{"formula": "orthorhombic AgBBa2Cd8S12", "sg": "Pmm2", "xc": "ML-r2SCAN+rVV10", "specific isochoric heat capacity cv at T = 298 K [J g⁻¹ K⁻¹]": 0.324}